Formula  Method  Remark  Threshold shift [V]
a-SiO2/(Tc,U)O_x/a-HfO2 (Tc:U = 75:25 in the interlayer)  ML-DFT (r2SCAN)  a learned potential made the glass; this method failed a lab check; the HfO2 is largely crystalline  -0.212
a-SiO2/a-HfO2 (Ga oxide layer)  ML-DFT (r2SCAN)  a learned potential made the glass; this method failed a lab check; the HfO2 is largely crystalline  0.134